Properties predicted by machine learning for materials that may not exist:

With ML-r2SCAN, we obtain for a dilute Y impurity in Zr [P6_3/mmc] an enthalpy of solution from the pure element of 0.4 eV.